Machine-learning estimates for real and hypothetical materials (not calculations)

When ZnTl8Ge3Se10 (space group Cm, No. 8) is calculated with ML-r²SCAN+rVV10, the electron density of states mass is 0.8 m_e.